| Crystal | Space group | System | Theory | Remark | Result |
|---|---|---|---|---|---|
| β-Al0.25In0.5Ga1.25O3/β-(Al0.125Ga0.875)2O3 (substrate: β-Al0.75In0.5Ga0.75O3(−201)) | - | - | an ML model of a dielectric-dependent hybrid + spin-orbit coupling | this method failed a lab check | hole barrier from the first layer into the second 0.26 eV |
| K6FeSi8 | P-1 | - | an ML model of a calculation of effective masses (r2SCAN on HSE06's structure, without spin-orbit coupling) | - | mean hole mass 4.7 mₑ |
| amorphous Te78Hf22 oxide | - | - | ML-r2SCAN with HSE06's shift | a learned potential made the glass; this method failed a lab check | estimated Tauc gap 3.67 eV |
| Ca3TeSe2 | P3m1 | substitutional La on the Ca site (La_Ca), optimal growth conditions for forming the defect | ML-r2SCAN+rVV10 with HSE06 band edges | further charges may be stable | formation energy with Fermi level in mid gap -0.19 eV |
| amorphous Ti48Zr46Mg6 oxide | - | - | ML-r2SCAN | a learned potential made the glass | static dielectric constant 25.8 |
| In0.875Ga0.125As/Al0.3125Ga0.6875As0.375Sb0.625 on InAs(001) | - | - | ML-HSE06 + spin-orbit coupling | this method failed a lab check | hole barrier from the first layer into the second -0.34 eV |
| film of FeAl6 (111) (Cmcm) on GaP (110) (F-43m) | - | - | ML-r2SCAN+rVV10 with HSE06 band edges | this method failed a lab check | electron barrier 1.24 eV |
| MgZnO (12.5% Mg)/MgZnO (18.75% Mg) (substrate: ZnO(10−10)) | - | - | ML-HSE06 + spin-orbit coupling | this method failed a lab check | electron barrier from the first layer into the second 0.08 eV |
| Gd2AgAl3 | Pmm2 | - | ML-r2SCAN | - | phonon-limited resistivity at 300 K 38.3 μΩ cm |
| TaPd3 contact to AlGaAs2 (001) | - | - | ML-r2SCAN with HSE06 band edges | this method failed a lab check | electron barrier 0.93 eV |
| amorphous Si71Mg18Al11 oxide | - | - | ML-r2SCAN | a learned potential made the glass | static dielectric constant 5.14 |
| Ni5Pt | Cmmm | Pt–Ni exchange defect, charge: 0 | ML-r2SCAN | - | energy to exchange two nearby atoms 0.01 eV |
| amorphous Si-Al-Sr-O-N (cation ratio Si:Al:Sr = 68:25:7, N/(N+O) = 0.34) | - | - | an ML model of a learned potential | - | density 2.84 g/cm³ |
| Dy2CdIn2S7 | Cmce | - | ML-r2SCAN | - | bulk modulus 71 GPa |
| NiGa | P4/mmm | (001) facet | ML-r2SCAN | - | surface energy 1.80 J/m2 |
| CaCdZrTiO6 | P42 | - | ML-r2SCAN | without LO-TO splitting | highest zone-center phonon frequency 797 cm-1 |
| Pb(111) on C-ended WC(0001) (tungsten carbide structure) | - | - | ML-r2SCAN+rVV10 | this method failed a lab check | work of separation 2.27 J/m² |
| CaMg2Zn | P4/nmm | - | ML-r2SCAN | - | bulk modulus 36.7 GPa |
| amorphous Ge–As–Se (41 at.% Ge, 20 at.% As and 39 at.% Se) | - | - | ML-r2SCAN+rVV10 | a learned potential made the glass | formation energy -0.06 eV/atom |
| HfNbZn6 | P4/mmm | - | ML-r2SCAN | - | formation energy -0.19 eV/atom |
| Sc2SnIr4Ge3 | P-4m2 | - | ML-r2SCAN | - | bulk modulus 172 GPa |
| LaTe contact to In2AsP (001) | - | - | ML-r2SCAN with HSE06 band edges | this method failed a lab check | electron barrier -0.20 eV |
| Li2CdAsO3N | Pmn21 | - | ML-HSE06 | - | estimated band gap 3.60 eV |
| antimony in nickel at 400 K | - | - | ML-r2SCAN | - | free energy of segregation to grain boundaries -0.76 eV |